Formula; Symmetry; Case; Functional; Remark; Result
Mg2Si2As3P; C2; -; ML-r²SCAN+rVV10; -; elastic shear modulus 33.3 GPa
Pt3Sn(111) on Sc2O3(110) (bixbyite structure); -; -; ML-r²SCAN+rVV10 with HSE06 band edges; -; n-type barrier height 2.87 eV
HfIn on amorphous HfSiO4; -; -; ML-r²SCAN; a learned potential made the glass; unrelaxed work of separation 0.80 J m-2
Rh2Sn contact to β-Ga2O3(001); -; -; ML-r²SCAN with HSE06 band edges; this method failed a lab check; n-type barrier height 1.06 eV
orthorhombic La3TaO7(001)/rhombohedral magnesium titanate (10-14) interface; -; -; ML-r²SCAN+rVV10 with HSE06 band edges; -; hole barrier from La3TaO7 into MgTiO3 1.13 eV
AlSb/In0.25Al0.75As0.5Sb0.5 on GaSb(110); -; -; ML-HSE06 + SOC; this method failed a lab check; hole barrier from AlSb into In0.25Al0.75As0.5Sb0.5 0.17 eV
a-B0.81Ba0.12Si0.07Ox; -; -; ML-r²SCAN+rVV10; a learned potential made the glass; dens. 2.68 g/cc
RbKSnTe3; C2/m; -; ML-r²SCAN+rVV10; -; hole effective mass mh* 1.23 m_0
junction between β-Ga1.5Al0.5O3 and β-Ga1.5In0.5O3 on β-Al0.75In0.5Ga0.75O3(010); -; -; an ML model of a dielectric-dependent hybrid + SOC; this method failed a lab check; electron barrier from β-Al0.5Ga1.5O3 into β-In0.5Ga1.5O3 -0.84 eV
junction between lanthanum scandate and K0.5Ag0.5Ta0.25Nb0.75O3 on SrZr0.75Sn0.25O3(001); -; -; an ML model of a dielectric-dependent hybrid + SOC; this method failed a lab check; hole barrier from LaScO3 into K0.5Ag0.5Ta0.25Nb0.75O3 -0.45 eV
I-42m Cu2ZnGeS4(110) on P-43m Cu3TaSe4(110); -; -; ML-r²SCAN+rVV10 with HSE06 band edges; -; hole barrier from Cu2ZnGeS4 into Cu3TaSe4 -0.27 eV
monolayer PtSe2 on Zn(0001); -; -; ML-r²SCAN+rVV10; -; unrelaxed work of separation W_sep 0.57 J m-2
P-4m2 Ga2AsP(100) [zincblende (110)] on Fm-3m CaO(100); -; -; ML-r²SCAN+rVV10 with HSE06 band edges; -; hole barrier from Ga2AsP into CaO 2.10 eV
Nb4GaC3; P63/mmc; -; ML-r²SCAN; -; intraband plasma frequency 3.40 eV
a-Tb0.8Ca0.2O1.4–4H-SiC interface; -; -; ML-r²SCAN with hybrid band edges; "a learned potential made the glass; this method failed a lab check; 4f levels left out"; electron barrier from 4H-SiC into Tb0.8Ca0.2O1.4 -0.35 eV
GeLaO2F; R3; -; ML-r²SCAN+rVV10; -; hole effective mass mh* 2.06 m_0
a-Te0.38Ga0.24Ge0.21Sb0.17; -; -; ML-r²SCAN+rVV10; a learned potential made the glass; formation energy per atom -0.08 eV atom⁻¹
Mg impurity in W at T = 850 K; -; -; ML-r²SCAN; -; Gibbs energy of GB segregation -0.73 eV
Y4GeSe3; Cmmm; -; ML-r²SCAN; -; ΔHf -1.89 eV atom⁻¹
C14H16AlNS2; P-1; -; ML-r²SCAN+rVV10; -; conduction-band effective mass 5.4 m_0
Ti4Ga2C; I4/mmm; -; ML-r²SCAN; -; estimated electronic band gap 0.00 eV
CaTi3O7; Pnma; neutral vacancy on the calcium sublattice (VCa), Ca-rich; ML-r²SCAN+U; -; defect formation energy 10.52 eV
GaRh; Pm-3m; (111) surface; ML-r²SCAN; -; work function Φ 4.70 eV
SiB6As; P-1; -; ML-r²SCAN; -; conduction-band effective mass 0.49 m_0